Estimated by a model fitted to DFT

When the Ni₃Se₂ (112̄0)/InP (110) interface is calculated with ML-r2SCAN+rVV10 (remark: this method failed a lab check: work of separation), the work of separation is 2.26 J/m².
We ran ML-r2SCAN+rVV10 on the LiGa (111)/ZrSi₂ (010) interface and found that its work of separation is 1.9 J/m².
We ran ML-r2SCAN+rVV10 on the PrCd (110)/NiSi₂ (110) interface and found that its work of separation is 2.73 J/m².
We ran ML-r2SCAN+rVV10 on the WB₂ (0001)/AlB2-type YSi₂ (101̄1) interface and found that its work of separation is 3.93 J/m².
When Cmcm YSi(010) on Pm-3m ThRh3(111) is calculated with ML-r2SCAN+rVV10, the work of separation is 2.77 J/m².
When the Pd₂B (110)/β-W (111) interface is calculated with ML-r2SCAN+rVV10, the work of separation is 4.32 J/m².
When the Ta₂C (0001)/rhombohedral LaAlO₃ (0001) interface is calculated with ML-r2SCAN+rVV10 (remark: this method failed a lab check: work of separation), the work of separation is 1.25 J/m².
We ran ML-r2SCAN+rVV10 on the V₃Sn (100)/Pd (110) interface and found that its work of separation is 4.5 J/m².
When the Hf₅Si₃ (101̄1)/Hf₅Ge₃ (101̄1) interface is calculated with ML-r2SCAN+rVV10, the work of separation is 3.66 J/m².
We ran ML-r2SCAN+rVV10 on the TiSi₂ (010) [Cmcm]/Cd₂GeAs₄ (001) interface (remark: this method failed a lab check: work of separation) and found that its work of separation is 1.73 J/m².
We ran ML-r2SCAN+rVV10 on the Pd₂Si (0001)–Be (0001) interface (remark: this method has passed no lab check, and failed one on pairs that react) and found that its work of separation is 2.91 J/m².
We ran ML-r2SCAN+rVV10 on the RbYS₂ (112̄0)/trigonal La₂O₃ (011̄1) interface and found that its work of separation is 0.94 J/m².
When the Nb₃Al₂C (100)/Rb₂PtCl₆ (100) interface is calculated with ML-r2SCAN+rVV10 (remark: this method failed a lab check: work of separation), the work of separation is 0.76 J/m².
We ran ML-r2SCAN+rVV10 on Cmcm NiB(010) on P42/mnm MgH2(100) (remark: this method failed a lab check: work of separation) and found that its work of separation is 1.77 J/m².
When the hexagonal NbN (101̄0)/Nb₃B₄ (001) interface is calculated with ML-r2SCAN+rVV10, the work of separation is 3.72 J/m².
We ran ML-r2SCAN+rVV10 on the Ta₂B (101)–Zn (0001) interface (remark: this method has passed no lab check, and failed one on pairs that react) and found that its work of separation is 3.23 J/m².
When the ZrN (100)/MgPd (100) interface is calculated with ML-r2SCAN+rVV10, the work of separation is 3.12 J/m².
We ran ML-r2SCAN+rVV10 on the Nb (110)/SrNb₂O₆ (101) interface (remark: this method failed a lab check: work of separation) and found that its work of separation is 2.21 J/m².
When the MgTe₂ (100)/BaNiF₆ (101̄0) interface is calculated with ML-r2SCAN+rVV10, the work of separation is 0.99 J/m².
We ran ML-r2SCAN+rVV10 on I4/mmm HfH2(101) on Cmc21 Y3GaO6(110) (remark: this method failed a lab check: work of separation) and found that its work of separation is 1.4 J/m².
We ran ML-r2SCAN+rVV10 on the PdGa (110)/BaTiF₆ (101̄0) interface (remark: this method failed a lab check: work of separation) and found that its work of separation is 0.3 J/m².
We ran ML-r2SCAN+rVV10 on the 4H SiC (112̄0)/TlAlF₄ (001) interface and found that its work of separation is 0.54 J/m².
When the MgSe (100)/cubic CuI (100) interface is calculated with ML-r2SCAN+rVV10, the work of separation is 0.33 J/m².
We ran ML-r2SCAN+rVV10 on the Ag₃PS₄ (010)/hexagonal Si₃N₄ (0001) interface and found that its work of separation is 1.37 J/m².
We ran ML-r2SCAN+rVV10 on the InBi (001)/TiGe₂ (111) interface and found that its work of separation is 0.69 J/m².
When the AlN (101̄0)/Sr₂Sn (001) interface is calculated with ML-r2SCAN+rVV10, the work of separation is 1.34 J/m².
We ran ML-r2SCAN+rVV10 on the VB₂ (101̄2)/Au (110) interface and found that its work of separation is 3.17 J/m².
We ran ML-r2SCAN+rVV10 on R-3m LiCoO2(0001) on Fddd Ag2SO4(001) and found that its work of separation is 0.88 J/m².
We ran ML-r2SCAN+rVV10 on the Cu₃Au (110)/BaSb₂O₆ (101̄1) interface (remark: this method failed a lab check: work of separation) and found that its work of separation is 1.36 J/m².
We ran ML-r2SCAN+rVV10 on the GaSe (0001) [P6₃/mmc]/Na₃P (101̄0) interface and found that its work of separation is 0.26 J/m².
When the RuO₂ (100)/TbTe (100) interface is calculated with ML-r2SCAN+rVV10, the work of separation is 3.09 J/m².
When the YB₆ (111)/LaInO₃ (110) interface is calculated with ML-r2SCAN+rVV10 (remark: this method failed a lab check: work of separation), the work of separation is 1.95 J/m².